Rough figures, taken from calculations and perturbed at random.

According to approximate HSE06 hybrid DFT, the interface segregation energy E$_{seg}$ with respect to bulk Ge for boron replacing germanium or silicon at the interface of Si$_{0.5}$Ge$_{0.5}$ grown on (001)-oriented germanium (1.55×10¹⁴ per cm²) (remark: the alloy is an ordered stand-in) equals about 0.05 eV.
For Pd migration by the vacancy mechanism in Ti (P63/mmc, hcp, on Ti's site, paired with a vacancy of Ti), the approximate r2SCAN meta-GGA E$_b$(sol–vac) (attraction positive) is about 0.08 eV.
Approximate r2SCAN+rVV10 puts the work of separation W$_{sep}$ for P21/c Co2Al9(001) on P-6m2 WN(10-10) at 2.1 J/m2.
Approximate HSE06 hybrid DFT puts the migration barrier for 3D percolation for H migration by the interstitial mechanism in GaP (F-43m, zinc-blende, charge -1) at 0.90 eV.
The approximate HSE06 hybrid DFT E$_m$ in the (0 0 1) plane for Be migration by the vacancy mechanism in YOF (R-3m, rhombohedral, on Y's site, paired with a vacancy of Y, charge -4) (remark: The guest and the vacancy have formal charges of one sign, so they may repel, and be kept together only by the definition; The lowest form's or the saddle's largest moves, in the smaller cell and then in HSE06, add up to over 0.8 Å, so HSE06's value is less sure) is about 2.17 eV.
The metastable E$_{CBM}$ - E(+1/0) that approximate HSE06 hybrid DFT assigns to O on N's site next to interstitial H in wurtzite GaN (P63mc) is about 1.73 eV.
Density functional theory with approximate r2SCAN meta-GGA puts the E(+2/+1) - E$_{VBM}$ for the Ti$_{Ga}$-Zr$_{Ga}$ associate in beta-gallium oxide (C2/m) at about 2.33 eV.
The value we adopt for the approximate HSE06 hybrid DFT pairing energy (neutral defects, positive = bound) of Ga on Hf's site next to N on O's site in HfZrO4 (Pc, an ordered alloy) is 1.9 eV.
